Output of a DFT surrogate (not calculations).

Within ML-r2SCAN+rVV10 shifted to the HSE06 gap, RbNa<sub>2</sub>In<sub>3</sub>I<sub>6</sub> in C2/m is found to have a long-wavelength Δn of 0.022.
Cr<sub>3</sub>IBr<sub>7</sub> in P3m1 was studied in ML-r2SCAN+rVV10 shifted to the HSE06 gap, where its long-wavelength Δn equals 0.14.
Within ML-r2SCAN shifted to the HSE06 gap, Ba<sub>3</sub>Rh<sub>3</sub>TaSi<sub>2</sub>O<sub>14</sub> in P321 is found to have a long-wavelength Δn of 0.12.
C2H6Sb2S in P-1 was studied in ML-r2SCAN+rVV10 shifted to the HSE06 gap, where its long-wavelength Δn equals 0.5.
Within ML-r2SCAN+rVV10 shifted to the HSE06 gap, TlBCl<sub>4</sub> in P-42<sub>1</sub>c is found to have a long-wavelength Δn of 0.010.
Within ML-r2SCAN+rVV10 shifted to the HSE06 gap, FrK<sub>3</sub>Ag<sub>2</sub>As<sub>2</sub> in Pm is found to have a long-wavelength Δn of 0.4.
Within ML-r2SCAN+rVV10 shifted to the HSE06 gap, Al<sub>3</sub>TaN<sub>4</sub> in P6<sub>3</sub>mc is found to have a long-wavelength Δn of 0.20.
Within ML-r2SCAN+U shifted to the HSE06 gap, TiCrGeO6 in P2/c is found to have a long-wavelength Δn of 0.15.
RhSCl in P2<sub>1</sub>/c was studied in ML-r2SCAN+rVV10 shifted to the HSE06 gap, where its long-wavelength Δn equals 0.5.
Within ML-r2SCAN shifted to the HSE06 gap, BaFe<sub>2</sub>Te<sub>4</sub> in I4/m is found to have a long-wavelength Δn of 0.3.
Within ML-r2SCAN shifted to the HSE06 gap, BaSrF<sub>6</sub> in R-3m is found to have a long-wavelength Δn of 0.8.
Within ML-r2SCAN+rVV10 shifted to the HSE06 gap, ZnCdMnTe3 in P3m1 is found to have a long-wavelength Δn of 0.03.
TlUO<sub>3</sub>F in P2<sub>1</sub>/m was studied in ML-r2SCAN+rVV10 shifted to the HSE06 gap, where its long-wavelength Δn equals 0.14.
RhSeF in P3m1 was studied in ML-r2SCAN+rVV10 shifted to the HSE06 gap, where its long-wavelength Δn equals 0.5.
RbBeInF6 in P21/m was studied in ML-r2SCAN shifted to the HSE06 gap, where its long-wavelength Δn equals 0.011.
Within ML-r2SCAN+rVV10 shifted to the HSE06 gap, K<sub>2</sub>LiSb in Cmcm is found to have a long-wavelength Δn of 0.08.
K<sub>5</sub>AuO<sub>2</sub>Cl<sub>2</sub> in Pbam was studied in ML-r2SCAN+rVV10 shifted to the HSE06 gap, where its long-wavelength Δn equals 0.05.
Within ML-r2SCAN+rVV10 shifted to the HSE06 gap, C7F12AgBrCl2O7S in P-1 is found to have a long-wavelength Δn of 0.21.
Within ML-r2SCAN+rVV10 shifted to the HSE06 gap, O10H5F3N4S in P-1 is found to have a long-wavelength Δn of 0.21.
CsRb(O<sub>2</sub>)Br in Cm was studied in ML-r2SCAN+rVV10 shifted to the HSE06 gap, where its long-wavelength Δn equals 0.08.
Within ML-r2SCAN+U+rVV10 shifted to the HSE06 gap, KSrCoCl<sub>5</sub> in C2 is found to have a long-wavelength Δn of 0.019.
Cs<sub>6</sub>Au<sub>5</sub>Br in C2/m was studied in ML-r2SCAN shifted to the HSE06 gap with spin–orbit coupling, where its long-wavelength Δn equals 0.0026.
Within ML-r2SCAN shifted to the HSE06 gap, Na<sub>2</sub>K<sub>2</sub>CdI<sub>6</sub> in C2/m is found to have a long-wavelength Δn of 0.018.
Within ML-r2SCAN+rVV10 shifted to the HSE06 gap, CrTe<sub>2</sub>I in P2<sub>1</sub>/c is found to have a long-wavelength Δn of 0.5.
C<sub>3</sub>H<sub>9</sub>POSi in P4<sub>2</sub>/m was studied in ML-r2SCAN+rVV10 shifted to the HSE06 gap, where its long-wavelength Δn equals 0.020.
Within ML-r2SCAN+rVV10 shifted to the HSE06 gap, KICl in C2/m is found to have a long-wavelength Δn of 0.8.
C<sub>7</sub>H<sub>3</sub>NO<sub>6</sub>Te in P2<sub>1</sub>2<sub>1</sub>2<sub>1</sub> was studied in ML-r2SCAN+rVV10 shifted to the HSE06 gap, where its long-wavelength Δn equals 0.3.
Within ML-r2SCAN shifted to the HSE06 gap, CdZn(AsO4)(OH) in Pnma is found to have a long-wavelength Δn of 0.023.
Within ML-r2SCAN shifted to the HSE06 gap, Ce<sub>4</sub>ThS<sub>10</sub> in I4/m is found to have a long-wavelength Δn of 0.006.
ScSb<sub>2</sub>O<sub>4</sub>Cl in R3 was studied in ML-r2SCAN shifted to the HSE06 gap, where its long-wavelength Δn equals 0.07.
Tl4NiSeO6 in C2 was studied in ML-r2SCAN+U shifted to the HSE06 gap, where its long-wavelength Δn equals 0.13.
K<sub>9</sub>GdS<sub>6</sub> in I4/m was studied in ML-r2SCAN+rVV10 shifted to the HSE06 gap, where its long-wavelength Δn equals 0.006.